At the ML-r2SCAN shifted to the HSE06 gap level, KGdO2 (space group R-3m) shows a RI at 589 nm (along c) of 1.81.